Machine-learning estimates, not calculations

1. cubic PtAl (110) on a sillenite-type Bi<sub>12</sub>SiO<sub>20</sub> (110) substrate: surrogate r2SCAN+rVV10 (remark: this method failed a lab check: work of separation) work of separation 2.16 J/m²